Machine-learning estimates, not calculations

estimated r2SCAN+rVV10 run on Cmcm Pd3S(110) on P63/mmc Hf(10-11) finished: work of separation = 4.63 J/m²
estimated r2SCAN+rVV10 run on Ce(111)–InTaO4(−111) interface (remark: this method failed a lab check: a work of adhesion's change between two substrates) finished: work of separation = 2.74 J/m²